At the ML-HSE06 with spin–orbit coupling level, the Cd₀.₅Zn₀.₅Te–GaSb₀.₈₇₅P₀.₁₂₅ heterointerface, strained to InP (001) (remark: this method failed a lab check) shows a ΔE_c (GaP₀.₁₂₅Sb₀.₈₇₅ relative to Zn₀.₅Cd₀.₅Te) of -0.19 eV.

According to ML-HSE06 with spin–orbit coupling, the Cd₀.₆₈₇₅Zn₀.₃₁₂₅Se–Ga₀.₃₇₅In₀.₆₂₅P heterointerface, strained to GaAs (001) (remark: this method failed a lab check) has a ΔE_c (In₀.₆₂₅Ga₀.₃₇₅P relative to Zn₀.₃₁₂₅Cd₀.₆₈₇₅Se) of 0.45 eV.

According to ML-HSE06 with spin–orbit coupling, the In₀.₁₈₇₅Al₀.₁₂₅Ga₀.₆₈₇₅As₀.₃₇₅P₀.₆₂₅–In₀.₈₁₂₅Al₀.₀₆₂₅Ga₀.₁₂₅P heterointerface, strained to GaAs (110) (remark: this method failed a lab check) has a ΔE_c (In₀.₈₁₂₅Al₀.₀₆₂₅Ga₀.₁₂₅P relative to In₀.₁₈₇₅Al₀.₁₂₅Ga₀.₆₈₇₅As₀.₃₇₅P₀.₆₂₅) of -0.22 eV.

According to ML-HSE06 with spin–orbit coupling, the Ge₀.₂₅Si₀.₇₅–Cd₀.₁₈₇₅Mg₀.₈₁₂₅S₀.₁₂₅Se₀.₈₇₅ heterointerface, strained to InP (001) (remark: this method failed a lab check) has a ΔE_c (Cd₀.₁₈₇₅Mg₀.₈₁₂₅S₀.₁₂₅Se₀.₈₇₅ relative to Si₀.₇₅Ge₀.₂₅) of 0.68 eV.

At the ML-HSE06 with spin–orbit coupling level, the AlSb₀.₉₃₇₅P₀.₀₆₂₅–GaSb₀.₈₁₂₅As₀.₁₈₇₅ heterointerface, strained to GaAs (001) (remark: this method failed a lab check) shows a ΔE_c (GaAs₀.₁₈₇₅Sb₀.₈₁₂₅ relative to AlP₀.₀₆₂₅Sb₀.₉₃₇₅) of 0.27 eV.

According to ML-HSE06 with spin–orbit coupling, the Ge₀.₇₅Si₀.₂₅–In₀.₀₆₂₅Ge₀.₉₃₇₅ heterointerface, strained to Si (001) (remark: this method failed a lab check) has a ΔE_c (Ge₀.₉₃₇₅In₀.₀₆₂₅ relative to Si₀.₂₅Ge₀.₇₅) of 0.05 eV.

According to ML-HSE06 with spin–orbit coupling, In0.5625Al0.4375As/Al0.4375Ga0.5625P0.1875Sb0.8125 on AlAs(001) (remark: this method failed a lab check) has a ΔE_c (Al₀.₄₃₇₅Ga₀.₅₆₂₅P₀.₁₈₇₅Sb₀.₈₁₂₅ relative to In₀.₅₆₂₅Al₀.₄₃₇₅As) of 0.13 eV.

At the ML-HSE06 with spin–orbit coupling level, In0.125Ga0.875Sb/Hg0.3125Cd0.6875Se on GaSb(001) (remark: this method failed a lab check) shows a ΔE_c (Hg₀.₃₁₂₅Cd₀.₆₈₇₅Se relative to In₀.₁₂₅Ga₀.₈₇₅Sb) of -0.81 eV.

According to ML-HSE06 with spin–orbit coupling, the Ga₀.₁₈₇₅Al₀.₈₁₂₅As–Al₀.₇₅In₀.₂₅P heterointerface, strained to GaAs₀.₈₇₅P₀.₁₂₅ (001) (remark: this method failed a lab check) has a ΔE_c (In₀.₂₅Al₀.₇₅P relative to Al₀.₈₁₂₅Ga₀.₁₈₇₅As) of -0.27 eV.

According to ML-HSE06 with spin–orbit coupling, the Ge₀.₂₁₈₇₅Si₀.₇₈₁₂₅–Sn₀.₁₂₅Si₀.₈₇₅ heterointerface, strained to Si₀.₇₅Ge₀.₂₅ (001) (remark: this method failed a lab check) has a ΔE_c (Si₀.₈₇₅Sn₀.₁₂₅ relative to Si₀.₇₈₁₂₅Ge₀.₂₁₈₇₅) of -0.05 eV.

At the ML-HSE06 with spin–orbit coupling level, the Al₀.₇₅In₀.₂₅P–In₀.₁₂₅Al₀.₇₅Ga₀.₁₂₅P₀.₈₁₂₅Sb₀.₁₈₇₅ heterointerface, strained to In₀.₁₂₅Al₀.₈₇₅P (110) (remark: this method failed a lab check) shows a ΔE_c (In₀.₁₂₅Al₀.₇₅Ga₀.₁₂₅P₀.₈₁₂₅Sb₀.₁₈₇₅ relative to In₀.₂₅Al₀.₇₅P) of -0.07 eV.

According to ML-HSE06 with spin–orbit coupling, the InAs–GaSb₀.₆₈₇₅As₀.₃₁₂₅ heterointerface, strained to GaSb (001) (remark: this method failed a lab check) has a ΔE_c (GaAs₀.₃₁₂₅Sb₀.₆₈₇₅ relative to InAs) of 0.53 eV.

At the ML-HSE06 with spin–orbit coupling level, In0.6875Al0.3125P/In0.625Al0.375As0.875Sb0.125 on GaAs(001) (remark: this method failed a lab check) shows a ΔE_c (In₀.₆₂₅Al₀.₃₇₅As₀.₈₇₅Sb₀.₁₂₅ relative to In₀.₆₈₇₅Al₀.₃₁₂₅P) of -0.38 eV.

According to ML-HSE06 with spin–orbit coupling, the AlSb–In₀.₁₈₇₅Al₀.₈₁₂₅As₀.₁₈₇₅Sb₀.₈₁₂₅ heterointerface, strained to AlSb (001) (remark: this method failed a lab check) has a ΔE_c (In₀.₁₈₇₅Al₀.₈₁₂₅As₀.₁₈₇₅Sb₀.₈₁₂₅ relative to AlSb) of -0.06 eV.

At the ML-HSE06 with spin–orbit coupling level, the Ga₀.₁₂₅In₀.₈₇₅As–Al₀.₉₃₇₅In₀.₀₆₂₅As heterointerface, strained to InAs (001) (remark: this method failed a lab check) shows a ΔE_c (In₀.₀₆₂₅Al₀.₉₃₇₅As relative to In₀.₈₇₅Ga₀.₁₂₅As) of 0.86 eV.

At the ML-HSE06 with spin–orbit coupling level, Si0.21875Ge0.78125/Si0.875Ge0.09375Sn0.03125 on Ge(001) (remark: this method failed a lab check) shows a ΔE_c (Si₀.₈₇₅Ge₀.₀₉₃₇₅Sn₀.₀₃₁₂₅ relative to Si₀.₂₁₈₇₅Ge₀.₇₈₁₂₅) of -0.59 eV.

At the ML-HSE06 with spin–orbit coupling level, ZnS0.125Te0.875/In0.4375Al0.5625Sb on InP(110) (remark: this method failed a lab check) shows a ΔE_c (In₀.₄₃₇₅Al₀.₅₆₂₅Sb relative to ZnS₀.₁₂₅Te₀.₈₇₅) of -0.43 eV.

At the ML-HSE06 with spin–orbit coupling level, the Sn₀.₀₆₂₅Ge₀.₉₃₇₅–Al₀.₅In₀.₅P heterointerface, strained to GaAs (001) (remark: this method failed a lab check) shows a ΔE_c (In₀.₅Al₀.₅P relative to Ge₀.₉₃₇₅Sn₀.₀₆₂₅) of 0.15 eV.

According to ML-HSE06 with spin–orbit coupling, the Si₀.₇₁₈₇₅Ge₀.₁₅₆₂₅Sn₀.₁₂₅–Si₀.₅Ge₀.₄₃₇₅Sn₀.₀₆₂₅ heterointerface, strained to Ge (110) (remark: this method failed a lab check) has a ΔE_c (Si₀.₅Ge₀.₄₃₇₅Sn₀.₀₆₂₅ relative to Si₀.₇₁₈₇₅Ge₀.₁₅₆₂₅Sn₀.₁₂₅) of 0.10 eV.

At the ML-HSE06 with spin–orbit coupling level, the In₀.₂₅Al₀.₁₂₅Ga₀.₆₂₅As₀.₈₁₂₅P₀.₁₈₇₅–Ge₀.₅₃₁₂₅Si₀.₄₆₈₇₅ heterointerface, strained to GaAs (001) (remark: this method failed a lab check) shows a ΔE_c (Si₀.₄₆₈₇₅Ge₀.₅₃₁₂₅ relative to In₀.₂₅Al₀.₁₂₅Ga₀.₆₂₅As₀.₈₁₂₅P₀.₁₈₇₅) of -0.18 eV.

According to ML-HSE06 with spin–orbit coupling, the InP–AlSb heterointerface, strained to InP₀.₃₇₅Sb₀.₆₂₅ (001) (remark: this method failed a lab check) has a ΔE_c (AlSb relative to InP) of 1.06 eV.

At the ML-HSE06 with spin–orbit coupling level, the Ga₀.₇₅In₀.₂₅As–Ga₀.₆₂₅In₀.₃₇₅P heterointerface, strained to In₀.₂₅Ga₀.₇₅As (001) (remark: this method failed a lab check) shows a ΔE_c (In₀.₃₇₅Ga₀.₆₂₅P relative to In₀.₂₅Ga₀.₇₅As) of 0.47 eV.

At the ML-HSE06 with spin–orbit coupling level, the GaAs₀.₃₇₅P₀.₅Sb₀.₁₂₅–Al₀.₅Ga₀.₅As₀.₅Sb₀.₅ heterointerface, strained to AlAs (001) (remark: this method failed a lab check) shows a ΔE_c (Al₀.₅Ga₀.₅As₀.₅Sb₀.₅ relative to GaAs₀.₃₇₅P₀.₅Sb₀.₁₂₅) of 0.04 eV.

At the ML-HSE06 with spin–orbit coupling level, Al0.125Ga0.875Sb/In0.75Al0.25As on In0.6875Ga0.3125As(001) (remark: this method failed a lab check) shows a ΔE_c (In₀.₇₅Al₀.₂₅As relative to Al₀.₁₂₅Ga₀.₈₇₅Sb) of -0.76 eV.